Estimates, from a fitted model

ML-estimated band gap [eV]
KGeInSe4 | 2.30
thallium silver bismuth sulfide TlAg2BiS4 [I-42m, no. 121] | 1.00
Al1.6Ga0.4SiO5 | 8.18
Ba2.63Y0.3Si0.7Sb2.37Se8 | 1.30
Na2Ga2Zn0.15Ge0.85S6 | 3.27
MgBaO2 | 5.04
Al0.12Ga0.304Tm0.076In0.5P | 1.85
BaGd2Se0.04Te3.96 | 1.37
Ge0.2Sn0.8O2 | 3.82
aluminum iron oxide Al1.4Fe0.6O3 | 2.79
strontium lanthanum tin oxide Sr0.96La0.04SnO3 | 4.44
SrHf0.31Ti0.69O3 | 3.31
CsNa7Cd3Se7 | 2.38
aluminum gallium nitride Al0.9Ga0.1N [P6_3mc, no. 186] | 5.67
Ge0.5Sn0.5O2 | 3.98
Tl1.8Li0.2Mn2O7 | 1.72